Values estimated by a neural network for materials that may not exist.

Crystal; Space group; Method; Ratio of bulk to shear moduli (K/G)
tetragonal Ir2SrGe2; I4/mmm, #139; ML-r²SCAN; 1.5